Rough figures, taken from calculations and perturbed at random

crystal & symmetry & system & theory & remark & result \\
\hline
4H-carborundum & - & complex formed by the C self-interstitial and F at an interstitial site (C$_\text{i}$–F$_\text{i}$) & approximate HSE06 & - & trap level E$_{t}$ − E$_{v}$ (2-/1-) 2.61 eV \\
tungstenite (tungsten(IV) sulfide) & No. 194 & complex formed by Cl at the S position and Cl at the S position (Cl$_\text{S}$–Cl$_\text{S}$) & approximate HSE06 & Cl_S–Cl_S(+2) has its parts in two layers & trap level E$_{t}$ − E$_{v}$ (1+/2+) 0.33 eV \\
α-quartz SiO2 & P3221 & vacancy of O next to a vacancy of Si & approximate HSE06 & - & trap level E$_{t}$ − E$_{v}$ (1-/0) 3.88 eV \\
alpha-aluminium oxide & No. 167 & complex formed by Mg at the Al position and the O vacancy (Mg$_\text{Al}$–V$_\text{O}$) & approximate HSE06 & - & trap level E$_{t}$ − E$_{v}$ (1-/0) 4.87 eV \\
Ge (germanium) & - & complex formed by a substitutional B atom and a substitutional N atom (B$_\text{Ge}$–N$_\text{Ge}$) & approximate HSE06 & - & trap level E$_{t}$ − E$_{v}$ (4-/3-) 1.24 eV \\
beta-Ga2O3 & C2/m & C on O's site next to Fe on Ga's site & approximate HSE06 & - & trap level E$_{t}$ − E$_{v}$ (1+/3+) 2.2 eV \\
HfZrO4 & Pc & Si on Hf's site next to Sr on Hf's site, an ordered alloy & approximate HSE06 & the host may rearrange around Si_Hf–Sr_Hf(0) & trap level E$_{t}$ − E$_{v}$ (2-/0) 1.22 eV \\
GaN (gallium mononitride) & - & complex formed by As at the N position and Mg at the Ga position (As$_\text{N}$–Mg$_\text{Ga}$) & approximate HSE06 & As_N–Mg_Ga can rearrange into a lower defect & trap level E$_{t}$ − E$_{v}$ (1-/0) 1.2 eV \\